Estimates for ideal, clean interfaces

* Fm-3m PrH2(111) on Fm-3m Al(111): ML-predicted r²SCAN+rVV10 W_sep 1.38 J/m²
* Co₂MnSi(110)/K₂SnCl₆(110): ML-predicted r²SCAN+rVV10 (remark: this method failed a lab check: work of separation) W_sep 1.09 J/m²
* ScGe(010)/Sb₂Se₃(100): ML-predicted r²SCAN+rVV10 (remark: this method failed a lab check: work of separation) W_sep 1.03 J/m²
* Rh(110)/La₄Ti₃O₁₂(101̄4): ML-predicted r²SCAN+rVV10 (remark: this method failed a lab check: work of separation) W_sep 1.33 J/m²
* NdS(100)/Zr₂Si(001): ML-predicted r²SCAN+rVV10 W_sep 1.9 J/m²
* Ag(111)/Na(110): ML-predicted r²SCAN+rVV10 W_sep 1.16 J/m²
* Bi(0001)/InAs(111)A: ML-predicted r²SCAN+rVV10 (remark: this method failed a lab check: work of separation) W_sep 0.45 J/m²
* V₂GaC(0001)/SiO₂(100) (P4₁2₁2): ML-predicted r²SCAN+rVV10 (remark: this method failed a lab check: work of separation) W_sep 3.18 J/m²
* P63/mmc NiSb(10-11) on Fm-3m Rh(111): ML-predicted r²SCAN+rVV10 W_sep 3.08 J/m²
* interface between RuAl(110) and corundum-type In₂O₃(011̄2): ML-predicted r²SCAN+rVV10 (remark: this method failed a lab check: a work of adhesion's change between two substrates) W_sep 2.24 J/m²
* RbLuSe₂(101̄4)/La₂O₂Te(103): ML-predicted r²SCAN+rVV10 W_sep 1.06 J/m²
* Fm-3m Mg2Ge(110) on R-3m CaCN2(01-12): ML-predicted r²SCAN+rVV10 W_sep 0.65 J/m²
* Nb₃Au(110)/YbIn(110): ML-predicted r²SCAN+rVV10 W_sep 3.04 J/m²
* Cr₂AlC(0001)/SiO₂(101) (I4̄2d): ML-predicted r²SCAN+rVV10 (remark: this method failed a lab check: work of separation) W_sep 2.66 J/m²
* Pm-3m CuAu3(111) on Pbcm PbO(100): ML-predicted r²SCAN+rVV10 (remark: this method failed a lab check: work of separation) W_sep 0.63 J/m²
* Rb₂O(111)/LaCuOSe(101): ML-predicted r²SCAN+rVV10 W_sep 1.05 J/m²
* La₁₀Si₈O₃(101̄0)/LaRh(111): ML-predicted r²SCAN+rVV10 W_sep 1.94 J/m²
* interface between K(110) and MoB(112): ML-predicted r²SCAN+rVV10 (remark: this method has passed no lab check, and failed one on pairs that react) W_sep 1.24 J/m²
* Hf(0001)/Sr₂Sn(101): ML-predicted r²SCAN+rVV10 (remark: this method failed a lab check: work of separation) W_sep 1.89 J/m²
* Si₃Ge(112) [diamond structure (110)]/ZrSe₃(001): ML-predicted r²SCAN+rVV10 W_sep 0.66 J/m²
* YB₂(112̄0)/β-Co(100): ML-predicted r²SCAN+rVV10 W_sep 3.11 J/m²
* Co₂FeAl(111)/CuAu(110): ML-predicted r²SCAN+rVV10 W_sep 3.22 J/m²
* Fe₂B(001)/BiOF(001): ML-predicted r²SCAN+rVV10 (remark: this method failed a lab check: work of separation) W_sep 1.18 J/m²
* Ag₂BaSnS₄(001)/MgTe₂(110): ML-predicted r²SCAN+rVV10 W_sep 0.52 J/m²